Ga0.375In0.625As/GaP0.3125As0.6875 interface grown on GaAs(001) by ML-HSE06 + SOC (remark: this method failed a lab check) -> conduction band discontinuity ΔEc (positive if higher in GaAs0.6875P0.3125) 0.6 eV